Ir2GeP [P21/c] by ML-DFT-r2SCAN => interband ε2 at 0.5 eV 9.8
AuZn₆Ga₁₂ [R3̄, #148] by ML-DFT-r2SCAN => interband ε2 at 0.5 eV 192
Ba₃La₂AlCu₂Bi₄Au₃ [P2₁/m, #11] by ML-r²SCAN+rVV10 => interband ε2 at 0.5 eV 16.5
BaPd4AgAl2 [R-3m] by ML-DFT-r2SCAN => interband ε2 at 0.5 eV 74
Ga₄SnBi₄ [I4/m, #87] by ML-r²SCAN+rVV10 => interband ε2 at 0.5 eV 162
Zn₃Fe₉W₁₆ [Fmmm, #69] by ML-DFT-r2SCAN => interband ε2 at 0.5 eV 100
ZrSc₆Cu₂Ir₅ [P6̄m2, #187] by ML-DFT-r2SCAN => interband ε2 at 0.5 eV 66
LaAuRhIr [C2/m] by ML-DFT-r2SCAN => interband ε2 at 0.5 eV 52